Estimated by a model fitted to DFT

Task: estimate the ML-HSE06 result for a nearest-neighbor Mg(Hf)–Ge(Hf) pair in zircon-type HfSiO₄ (remark: shallow levels aren't counted).
Answer: transition level above valence band (+1/0) 0.39 eV